Neural-network predictions for real and hypothetical materials (not first-principles results):

Crystal; Symmetry; Case; Functional; Result
Nb₂Fe₉TiC₆; P31m; -; ML-DFT-r2SCAN; room-temperature resistivity 93 μΩ-cm
CeGeIr; P4/nmm; -; ML-DFT-r2SCAN; room-temperature resistivity 89 μΩ-cm
LiTiVO4; Cmcm; (001) surface, from the bulk band edges; ML-DFT-r2SCAN; IP 4.3 eV
Sr; C2/m; dilute Mn solute; ML-r2SCAN+rVV10; heat of solution with respect to the pure elemental solute 0.9 eV